Surrogate-model predictions for real and hypothetical materials (not simulated directly):

[ML-r2SCAN] Ga3Zn (Pm-3n): λ × ρ0 = 8 ×10⁻¹⁶ Ω m²
[ML-r2SCAN+rVV10] CeP (Fm-3m): λ × ρ0 = 33 ×10⁻¹⁶ Ω m²
[ML-r2SCAN] orthorhombic Ag8Au2Mn (No. 71): λ × ρ0 = 13 ×10⁻¹⁶ Ω m²
[ML-r2SCAN] Sc4ZnGa3 (R-3m): λ × ρ0 = 20 ×10⁻¹⁶ Ω m²
[ML-r2SCAN] orthorhombic MnWB (No. 62): λ × ρ0 = 21 ×10⁻¹⁶ Ω m²
[ML-r2SCAN] tetragonal Ni5IrAs (No. 123): λ × ρ0 = 11 ×10⁻¹⁶ Ω m²
[ML-r2SCAN] monoclinic Ga8Ir2Pt (No. 12): λ × ρ0 = 18 ×10⁻¹⁶ Ω m²
[ML-r2SCAN+rVV10] orthorhombic Sn3AgTe4 (No. 31): λ × ρ0 = 39 ×10⁻¹⁶ Ω m²
[ML-r2SCAN] tetragonal Sn2Rh2W (No. 139): λ × ρ0 = 14 ×10⁻¹⁶ Ω m²
[ML-r2SCAN+rVV10] trigonal GaY3Te2 (No. 164): λ × ρ0 = 47 ×10⁻¹⁶ Ω m²
[ML-r2SCAN] trigonal Cu2ZnTbSi2 (No. 164): λ × ρ0 = 15 ×10⁻¹⁶ Ω m²
[ML-r2SCAN] RbLa2Mg3 (P4/mmm): λ × ρ0 = 26 ×10⁻¹⁶ Ω m²
[ML-r2SCAN] orthorhombic BiNiAg4 (No. 71): λ × ρ0 = 15 ×10⁻¹⁶ Ω m²
[ML-r2SCAN] monoclinic Ir4Ca5 (No. 12): λ × ρ0 = 31 ×10⁻¹⁶ Ω m²
[ML-r2SCAN+rVV10] monoclinic Mo6CuGe6 (No. 5): λ × ρ0 = 27 ×10⁻¹⁶ Ω m²
[ML-r2SCAN] orthorhombic AgVSr2 (No. 38): λ × ρ0 = 41 ×10⁻¹⁶ Ω m²
[ML-r2SCAN] tetragonal NiMg3Sn3Ge2 (No. 99): λ × ρ0 = 14 ×10⁻¹⁶ Ω m²
[ML-r2SCAN+U] Ba3Fe2InO9 (P-3m1): λ × ρ0 = 45 ×10⁻¹⁶ Ω m²
[ML-r2SCAN] triclinic Au3Pd3Ag6Ga6Sr3Cs14 (No. 1): λ × ρ0 = 86 ×10⁻¹⁶ Ω m²
[ML-r2SCAN] monoclinic Al2Zn4La3 (No. 12): λ × ρ0 = 24 ×10⁻¹⁶ Ω m²
[ML-r2SCAN+rVV10] monoclinic SiSn3Ru4Se12 (No. 12): λ × ρ0 = 109 ×10⁻¹⁶ Ω m²
[ML-r2SCAN] hexagonal Mg7La (No. 187): λ × ρ0 = 19 ×10⁻¹⁶ Ω m²
[ML-r2SCAN] monoclinic Pt2Pd2Ga3Mg10 (No. 8): λ × ρ0 = 18 ×10⁻¹⁶ Ω m²
[ML-r2SCAN] trigonal ZnAg6Sc2 (No. 164): λ × ρ0 = 14 ×10⁻¹⁶ Ω m²